| crystal | symmetry | system | method | remark | energy of defect formation with the Fermi level at the gap centre [eV] |
|---|---|---|---|---|---|
| Mg2Zr7O16 | R-3 | interstitial Mg, in the growth that favours it most | ML-r²SCAN with HSE06 band edges | further charges may be stable | -0.86 |